| formula | method | remark | predicted Tauc gap [eV] |
|---|---|---|---|
| a-Si-Ta-O (cation ratio Si:Ta = 75:25) | ML-r2SCAN with HSE06's shift | a learned potential made the glass; this method failed a lab check | 5.44 |
| a-Zr0.54Al0.46OxNy (N/(N+O) = 0.44) | ML-r2SCAN with HSE06's shift | a learned potential made the glass; this method failed a lab check | 3.45 |
| a-Zr-Hf-Ta-Sc-O (cation ratio Zr:Hf:Ta:Sc = 39:22:20:19) | ML-r2SCAN with HSE06's shift | a learned potential made the glass; this method failed a lab check | 4.97 |
| a-Y30.9Al14.5O27.3N27.3 | ML-r2SCAN with HSE06's shift | a learned potential made the glass; this method failed a lab check | 3.35 |
| a-Ta-La-Zr-O (cation ratio Ta:La:Zr = 44:40:16) | ML-r2SCAN with HSE06's shift | a learned potential made the glass; this method failed a lab check | 5.04 |
| a-Sn-Mg-O (cation ratio Sn:Mg = 61:39) | ML-r2SCAN with HSE06's shift | a learned potential made the glass; this method failed a lab check | 2.75 |
| a-La-Zr-Y-O (cation ratio La:Zr:Y = 49:45:6) | ML-r2SCAN with HSE06's shift | a learned potential made the glass; this method failed a lab check | 5.22 |
| amorphous Sc-doped SiO2 (17 cation % Sc) | ML-r2SCAN with HSE06's shift | a learned potential made the glass; this method failed a lab check | 6.38 |
| amorphous As41Ge25Te34 | ML-r2SCAN with HSE06's shift | a learned potential made the glass; this method failed a lab check | 0.61 |
| a-Ti-Ba-Ta-Ga-O (cation ratio Ti:Ba:Ta:Ga = 56:27:14:3) | ML-r2SCAN with HSE06's shift | a learned potential made the glass; this method failed a lab check | 4.39 |
| amorphous Te-doped Al2O3 (21 cation % Te) | ML-r2SCAN with HSE06's shift | a learned potential made the glass; this method failed a lab check | 4.28 |
| a-Hf-Ti-Ta-O (cation ratio Hf:Ti:Ta = 55:33:12) | ML-r2SCAN with HSE06's shift | a learned potential made the glass; this method failed a lab check | 4.29 |
| amorphous Si71Ge14Zr8Al7 oxide | ML-r2SCAN with HSE06's shift | a learned potential made the glass; this method failed a lab check | 6.10 |
| a-P-Si-Bi-O (cation ratio P:Si:Bi = 59:31:10) | ML-r2SCAN with HSE06's shift | a learned potential made the glass; this method failed a lab check | 5.65 |
| a-Hf27.2Si7.7O56N9.1 | ML-r2SCAN with HSE06's shift | a learned potential made the glass; this method failed a lab check | 4.45 |
| a-Ti-Al-O (cation ratio Ti:Al = 53:47) | ML-r2SCAN with HSE06's shift | a learned potential made the glass; this method failed a lab check | 4.16 |